Estimated by a model fitted to DFT

Task: estimate the ML-estimated r2SCAN+rVV10 result for Cmcm ScGe(111)/Pm3̄m NbIr₃(110).
Answer: work of separation per unit area 4.01 J/m^2

Task: estimate the ML-estimated r2SCAN+rVV10 result for Fm-3m Rb2Se(111) on P21/m HfS3(001).
Answer: work of separation per unit area 0.25 J/m^2

Task: estimate the ML-estimated r2SCAN+rVV10 result for Imm2 Cu₂SnTe₃(101)/P4₁2₁2 TeO₂(110) (remark: this method failed a lab check: work of separation).
Answer: work of separation per unit area 0.56 J/m^2

Q: What does ML-estimated r2SCAN+rVV10 give for Pnma IrGe(001) on P6/mmm YSi2(10-11)?
A: The work of separation per unit area is 2.6 J/m^2.

Q: What does ML-estimated r2SCAN+rVV10 give for Pm3̄m Pd₃Sn(110)/Pa3̄ CoS₂(100)?
A: The work of separation per unit area is 1.84 J/m^2.

Q: What does ML-estimated r2SCAN+rVV10 give for Pm3̄m PrMg(100)/F4̄3m VFeSb(100) (remark: this method failed a lab check: work of separation)?
A: The work of separation per unit area is 2.76 J/m^2.

Task: estimate the ML-estimated r2SCAN+rVV10 result for P4₂/n Hf₃Ge(100)/Pm3̄n Nb₃Te(110).
Answer: work of separation per unit area 4.3 J/m^2

Q: What does ML-estimated r2SCAN+rVV10 give for P6₃/mmc Tl(0001)/Pm3̄m CoGa(111)?
A: The work of separation per unit area is 2.09 J/m^2.

Q: What does ML-estimated r2SCAN+rVV10 give for P4̄2₁c Pd₄Se(100)/Cmcm NaAlF₄(010) (remark: this method failed a lab check: work of separation)?
A: The work of separation per unit area is 0.49 J/m^2.

Q: What does ML-estimated r2SCAN+rVV10 give for an Au(001) coating on Si-ended La₂SiO₅(010) (remark: this method failed a lab check: a work of adhesion's change between two substrates)?
A: The interface separation energy is 0.71 J/m^2.

Task: estimate the ML-estimated r2SCAN+rVV10 result for P4̄2₁m BaSe₃(101)/R3m InSe(0001).
Answer: work of separation per unit area 0.29 J/m^2

Task: estimate the ML-estimated r2SCAN+rVV10 result for Pm3̄m CoGa(110)/I4̄2d CuInS₂(101) (remark: this method failed a lab check: work of separation).
Answer: work of separation per unit area 1.29 J/m^2

Q: What does ML-estimated r2SCAN+rVV10 give for Pm3̄m NdHg(110)/Fm3̄m NaCl(110) (remark: this method failed a lab check: work of separation)?
A: The work of separation per unit area is 0.92 J/m^2.

Task: estimate the ML-estimated r2SCAN+rVV10 result for Pnma CaSnO₃(010)/P4/nmm ThOS(001).
Answer: work of separation per unit area 1.2 J/m^2

Task: estimate the ML-estimated r2SCAN+rVV10 result for I4/mcm Mo₅Si₃(110)/Fm3̄m Cu(100).
Answer: work of separation per unit area 3.66 J/m^2

Q: What does ML-estimated r2SCAN+rVV10 give for Ama2 Sr2GeSe4(010) on Cmcm CsCuO(100)?
A: The work of separation per unit area is 0.67 J/m^2.

Task: estimate the ML-estimated r2SCAN+rVV10 result for P4/mmm MnIr(112)/Pm3̄m VRh₃(110).
Answer: work of separation per unit area 5.74 J/m^2

Q: What does ML-estimated r2SCAN+rVV10 give for a Pt(111) coating on BaF₂(111) (remark: this method failed a lab check: a work of adhesion's change between two substrates)?
A: The interface separation energy is 0.63 J/m^2.

Task: estimate the ML-estimated r2SCAN+rVV10 result for Pm3̄m NdCd(100)/R3̄m LiPb(101̄1).
Answer: work of separation per unit area 1.85 J/m^2

Q: What does ML-estimated r2SCAN+rVV10 give for P6₃/mcm Hf₅Ge₃(0001)/R3̄m RbHoO₂(101̄4) (remark: this method failed a lab check: work of separation)?
A: The work of separation per unit area is 1.68 J/m^2.

Q: What does ML-estimated r2SCAN+rVV10 give for Pm3̄m TbZn(100)/Immm K₂PtS₂(001) (remark: this method failed a lab check: work of separation)?
A: The work of separation per unit area is 1.17 J/m^2.

Task: estimate the ML-estimated r2SCAN+rVV10 result for Fd3̄m MgCu₂(100)/C2/c SrSiO₃(100) (remark: this method failed a lab check: work of separation).
Answer: work of separation per unit area 0.84 J/m^2

Task: estimate the ML-estimated r2SCAN+rVV10 result for Pm-3m BaSnO3(100) on P4/nmm PrOI(001).
Answer: work of separation per unit area 0.38 J/m^2

Task: estimate the ML-estimated r2SCAN+rVV10 result for R3̄c Ni₃C(112̄3)/P6₃/mmc Ru(0001).
Answer: work of separation per unit area 4.68 J/m^2